At the ML-r²SCAN+rVV10 with HSE06 band edges level, F substituting for Se in CsSe$_3$Sn (P-1, No. 2) (at the allowed chemical potentials that minimize its formation energy) (remark: further charges may be stable) shows a formation energy (E$_F$ = E$_g$/2) of 0.79 eV.

At the ML-r²SCAN+rVV10 level, the bcc Li(110)/hexagonal MoTe$_2$(0001) interface, fit 2 (remark: this method failed a lab check) shows a separation work of 0.74 J/m².

At the ML-r2SCAN level, a (10-11)-oriented surface of Bi$_3$Nb$_4$Tl (P6$_3$/mmc, No. 194) shows a surface energy per unit area of 0.89 J/m².

According to ML-r2SCAN, GdSi on ZnO(10-10) has a specific interfacial energy of -2.17 J/m².

At the ML-r2SCAN level, a (101)-oriented surface of CaK$_2$Mo$_6$Se$_8$ (P1, No. 1) shows a surface energy per unit area of 0.36 J/m².

According to ML-r2SCAN, C$_2$In$_3$Pt$_3$Th$_2$ (P4mm, No. 99) has an E$_{form}$ of -0.65 eV atom⁻¹.

According to ML-HSE06, vanadium substituting for Al in Al$_2$O$_3$ (alumina) (Pbcn, No. 60) (remark: further charges may be stable) has a donor level (+1/0) above E$_v$ of 2.55 eV.

At the ML-r2SCAN level, a film of Pd$_3$Ni on amorphous HfO$_2$ (remark: a learned potential made the glass) shows an unrelaxed work of separation of 1.49 J/m².

According to ML-G₀W₀@HSE06 with spin-orbit coupling, Ru2NZr (Fm-3m) has a predicted energy gap of 0.13 eV.

At the ML-r2SCAN level, AgAs$_2$Pd$_7$ (I4/mmm, No. 139) shows a bulk resistivity at room temperature of 14.1 μΩ-cm.

At the ML-r²SCAN+rVV10 level, bilayer Ta$_2$CS$_2$ in the 1T phase (remark: this method failed a lab check) shows an interfacial work of separation of 0.380 J/m².

According to ML-r2SCAN, a (10-10)-oriented surface of TiAs (titanium arsenide) (P6$_3$/mmc, No. 194) has a r2SCAN-calculated fluorine adsorption energy ΔE_F of -2.16 eV.

According to ML-r2SCAN, a film of FeNi on amorphous ZrO$_2$ (remark: a learned potential made the glass; this method failed a lab check) has an effective work function of 4.34 eV.

At the ML-r²SCAN+U and HSE06 level, BiFeO$_6$Sr$_2$ (Fm-3m, No. 225) shows a static dielectric constant κ of 29.3.

At the ML-r²SCAN+D3 level, a-Ge$_{12}$Sb$_{18}$Te$_{70}$ (remark: a learned potential made the glass) shows a formation energy E$_f$ of 0.04 eV atom⁻¹.

At the ML-HSE06 level, Al$_6$FrLi$_2$Sb$_3$Te$_6$ (P-4m2, No. 115) shows a predicted energy gap of 1.77 eV.